Machine-learning estimates, not calculations

Calculations on Ga on the As site paired with a Ta substitutional on Ga (Ga<sub>As</sub>–Ta<sub>Ga</sub>) in zinc-blende gallium monoarsenide with surrogate hybrid DFT (HSE06) yield a binding energy for E<sub>F</sub> at midgap (positive = bound) of 1.66 eV. Calculations on a F substitutional on O paired with a Re substitutional on Hf (F<sub>O</sub>–Re<sub>Hf</sub>) in m-hafnium(IV) oxide with ML-predicted hybrid DFT (HSE06) yield a binding energy for (F<sub>O</sub>-Re<sub>Hf</sub>)<sup>+</sup> from F<sub>O</sub><sup>+</sup> + Re<sub>Hf</sub><sup>0</sup> (positive = bound) of 0.02 eV. Calculations on interstitial F next to interstitial Li in wurtzite GaN (P63mc) with ML-predicted hybrid DFT (HSE06) yield a binding energy for (F<sub>i</sub>-Li<sub>i</sub>)<sup>2+</sup> from F<sub>i</sub><sup>+</sup> + Li<sub>i</sub><sup>+</sup> (positive = bound) of 0.01 eV. With ML-hybrid DFT (HSE06), we obtain for an Ag substitutional paired with a Pt substitutional (Ag<sub>Si</sub>–Pt<sub>Si</sub>) in diamond cubic elemental silicon (Fd-3m) a binding energy for (Ag<sub>Si</sub>-Pt<sub>Si</sub>)<sup>+</sup> from Ag<sub>Si</sub><sup>0</sup> + Pt<sub>Si</sub><sup>+</sup> (positive = bound) of 1.46 eV. Calculations on a Ti substitutional on Si paired with a vanadium substitutional on Si in 4H-carborundum with ML-estimated hybrid DFT (HSE06) yield a binding energy for (Ti<sub>Si</sub>-vanadium<sub>Si</sub>)<sup>+</sup> from Ti<sub>Si</sub><sup>0</sup> + vanadium<sub>Si</sub><sup>+</sup> (positive = bound) of 0.19 eV.